Estimates, from a fitted model

For each compound: ML-estimated melting temperature [K]; ML-estimated Debye temperature [kelvins]; ML-estimated highest zone-center phonon frequency [cm⁻¹]
HgInGaTe4: 969 166 205
Na0.7Li0.3F: 1118 520 341
Ti2Ir3: 2202 338 287
SbF5 [Cmc2_1]: 379 238 752
Ce4Sn3: 1622 195 173
Pt3Se: 1261 191 241
Zr17Y54: 1619 241 149
SmCCl7: 452 169 1001
Na3ErF6: 1166 365 500
Cu2SnGeS4: 949 296 376
F: 78.0 157 1108
Ba2In: 965 128 104
SrSb2Pt9: 1633 217 195
ClO3: 220 206 1286
RhZn2 [P63/mmc]: 1267 330 245